compound	symmetry	case	method	result
orthorhombic Al₉Co₃Ge₂PPd₈	Pmn2₁, No. 31	(120) slab	ML-RPBE	OH adsorption energy using the revised PBE functional of Hammer, Hansen and Nørskov -0.8 eV
monoclinic Ba₈LaPaPtS₁₁	P2₁/c, No. 14	(010) slab	an ML model of the study of adsorption in HSE06+D4 (starting from r2SCAN's structures)	HSE06-D4 E_ad of S -0.9 eV
rhombohedral CsMnCl₃ (cesium manganese chloride)	R-3m, No. 166	(10-11) slab	an ML model of the study of adsorption in HSE06 (starting from r2SCAN's structures)	energy of adsorption of CO from the Heyd–Scuseria–Ernzerhof (HSE06) functional -0.1 eV
trigonal Ce₂HgBi intermetallic	P3m1, No. 156	(0001) slab	ML-r²SCAN	nitrogen adsorption energy calculated with the r²SCAN functional -2.3 eV